Surrogate-model predictions

Q: What does ML-estimated r²SCAN+rVV10 give for Al(111) on RuB2(210) (ruthenium diboride structure) (remark: this method has passed no lab check, and failed one on pairs that react)?
A: The interfacial work of separation is 2.74 J/m^2.

Task: estimate the ML-estimated r²SCAN+rVV10 result for Nb₃Ge (100) (Pm3̄n)/InPO₄ (011) (Cmcm) (remark: this method failed a lab check: work of separation).
Answer: interfacial work of separation 2.67 J/m^2

Task: estimate the ML-estimated r²SCAN+rVV10 result for HfGeTe₄ (010) (Cmc2₁)/InGaP₂ (100) (P4̄m2) [zincblende (110)].
Answer: interfacial work of separation 0.41 J/m^2

Task: estimate the ML-estimated r²SCAN+rVV10 result for Cr (110)/Pd₂Si (0001) (Fe2P type) (remark: this method has passed no lab check, and failed one on pairs that react).
Answer: interfacial work of separation 3.33 J/m^2

Q: What does ML-estimated r²SCAN+rVV10 give for Bi₂TeO₅ (100) (Aem2)/WS₂ (0001) (P6₃/mmc)?
A: The interfacial work of separation is 0.32 J/m^2.

Task: estimate the ML-estimated r²SCAN+rVV10 result for MoO₂ (100) (P4₂/mnm)/PbO (100) (Pbcm) (remark: this method failed a lab check: work of separation).
Answer: interfacial work of separation 0.5 J/m^2

Q: What does ML-estimated r²SCAN+rVV10 give for Al (111)/TiB (101) (FeB type) (remark: this method has passed no lab check, and failed one on pairs that react)?
A: The interfacial work of separation is 3.02 J/m^2.

Task: estimate the ML-estimated r²SCAN+rVV10 result for Cu (110) (Fm3̄m)/Ho₂O₂Se (011̄1) (P3̄m1) (remark: this method failed a lab check: work of separation).
Answer: interfacial work of separation 1.38 J/m^2

Task: estimate the ML-estimated r²SCAN+rVV10 result for KTaO₃ (100) (Pm3̄m)/PbTiO₃ (100) (P4mm).
Answer: interfacial work of separation 1.19 J/m^2

Task: estimate the ML-estimated r²SCAN+rVV10 result for R-3m Y2C(0001) on Pm-3m YZn(100).
Answer: interfacial work of separation 2.28 J/m^2

Task: estimate the ML-estimated r²SCAN+rVV10 result for PrMg (100) (Pm3̄m)/YGe₃ (010) (Cmcm).
Answer: interfacial work of separation 3.16 J/m^2

Q: What does ML-estimated r²SCAN+rVV10 give for SrS₂ (100) (I4/mcm)/Sb₂Te₂Se (0001) (R3̄m)?
A: The interfacial work of separation is 0.4 J/m^2.